Rough figures, taken from calculations and perturbed at random

Calculations on Ti replacing a Hf atom next to interstitial N in monoclinic HfO2 with approximate HSE06 (remark: Ti_Hf–N_i can rearrange into a lower defect; N_i can rearrange into a lower defect) yield a binding energy (positive if they attract) (Ti_Hf(0) + N_i(+2) → Ti_Hf–N_i(+2)) of 0.53 eV.
With approximate HSE06, we obtain for B on Si's site next to interstitial H in 4H-SiC a binding energy (positive if they attract) (Fermi level at the valence band's top) of 2.08 eV.